Formula, Space group, Case, Theory, ΔEf [eV]
Li₂Mg₃V₂AlS₈, "P1̄, no. 2", "neutral Vac_S center, S-rich", ML-r²SCAN+U, 3.6
Sn₃Rh, "Pnma, no. 62", "neutral V_Sn center, Sn-rich", ML-DFT (r2SCAN), 1.0